Surrogate-model predictions

film of antifluorite Ir2P(111) on orthorhombic BaPd(010)
functional: surrogate r²SCAN+rVV10
work of separation: 1.79 J/m²

Pm-3m YbIn(110) on Cmce Bi2TeO6(010)
functional: surrogate r²SCAN+rVV10
remark: this method failed a lab check: work of separation
work of separation: 3.16 J/m²

film of orthorhombic Ti9Se2(010) on rhombohedral BaGeF6(10-10)
functional: surrogate r²SCAN+rVV10
remark: this method failed a lab check: work of separation
work of separation: 0.86 J/m²

film of fcc Cu(111) on pyrite-type PdAs2(100)
functional: surrogate r²SCAN+rVV10
work of separation: 2.24 J/m²

film of tetragonal BaO2(001) on orthorhombic NiFe2O4(100) [spinel (110)]
functional: surrogate r²SCAN+rVV10
work of separation: 0.74 J/m²

film of orthorhombic Sb2S3(101) on cubic LiBr(100)
functional: surrogate r²SCAN+rVV10
work of separation: 0.21 J/m²

R-3m As(0001) on Fm-3m KBr(110)
functional: surrogate r²SCAN+rVV10
remark: this method failed a lab check: work of separation
work of separation: 0.24 J/m²

film of tetragonal BaNb7O9(001) on trigonal Ta2C(0001)
functional: surrogate r²SCAN+rVV10
work of separation: 2.07 J/m²

Im-3m Nb(110) on Pmn21 Te2SO7(110)
functional: surrogate r²SCAN+rVV10
remark: this method failed a lab check: work of separation
work of separation: 2.84 J/m²

film of cubic NiAl(110) on cubic C(110)
functional: surrogate r²SCAN+rVV10
remark: this method failed a lab check: work of separation
work of separation: 3.88 J/m²

film of bct In(110) on cubic CdF2(111)
functional: surrogate r²SCAN+rVV10
remark: this method failed a lab check: work of separation
work of separation: 0.49 J/m²

R-3m Sr2NI(0001) on R-3m RbSmSe2(10-14)
functional: surrogate r²SCAN+rVV10
work of separation: 0.2 J/m²